Approximate values from a learned model.

ML-HSE06 hybrid DFT run on trigonal AgBiCoF6 (P-31c) finished: electronic permittivity = 2.57
ML-r2SCAN+U+rVV10 and HSE06 run on monoclinic NiO2 (nickel dioxide) (C2/m) finished: electronic permittivity = 8.7
ML-r2SCAN meta-GGA run on BaYZn2HgTeS4 (P-1) finished: electronic permittivity = 6.40
ML-r2SCAN and r2SCAN+rVV10 run on rhombohedral GaSbO3 (R-3) finished: electronic permittivity = 3.95
ML-r2SCAN meta-GGA run on NaLiZnP2O7 (P21/c) finished: electronic permittivity by r2SCAN = 2.45
ML-r2SCAN meta-GGA run on tetragonal Cs2CaV4O12 (P4/mmm) finished: electronic permittivity = 3.18
ML-HSE06 hybrid DFT run on rhombohedral CaNb(BO3)2 (R-3) finished: electronic permittivity = 3.39
ML-r2SCANh run on SbB3O6 (R3) finished: electronic permittivity = 3.09